# Predictions of a model fitted to DFT for real and hypothetical materials

With ML-r2SCAN, we obtain for a-SiScTaLaON (17 at.% Si, 11 at.% Sc, 7.2 at.% Ta, 2.6 at.% La, 41.7 at.% O and 20.5 at.% N) (remark: a learned potential made the glass) an energy of formation of -2.5 eV atom⁻¹. With ML-r2SCAN, we obtain for a-SiYON (36.3 at.% Si, 1.1 at.% Y, 39.4 at.% O and 23.2 at.% N) (remark: a learned potential made the glass) an energy of formation of -2.1 eV atom⁻¹. Calculations on a-SiAlTaON (20.4 at.% Si, 14.1 at.% Al, 2.6 at.% Ta, 51.5 at.% O and 11.3 at.% N) with ML-r2SCAN (remark: a learned potential made the glass) yield an energy of formation of -2.6 eV atom⁻¹. With ML-r2SCAN, we obtain for amorphous As57La27Y16 oxide (remark: a learned potential made the glass) an energy of formation of -2.7 eV atom⁻¹. With ML-r2SCAN+D3, we obtain for a-Se-S-Ge (34 at.% S and 24 at.% Ge, balance Se) (remark: a learned potential made the glass) an energy of formation of -0.1 eV atom⁻¹. With ML-r2SCAN, we obtain for amorphous aluminum magnesium oxide (Mg/(Al+Mg) = 0.38) (remark: a learned potential made the glass) an energy of formation of -3.0 eV atom⁻¹. Calculations on a-Se-As-Te-Sb-Sc (22 at.% As, 17 at.% Te, 10 at.% Sb and 8 at.% Sc, balance Se) with ML-r2SCAN+D3 (remark: a learned potential made the glass) yield an energy of formation of -0.2 eV atom⁻¹. Calculations on amorphous As31Te65Se4 with ML-r2SCAN+D3 (remark: a learned potential made the glass) yield an energy of formation of 0.1 eV atom⁻¹.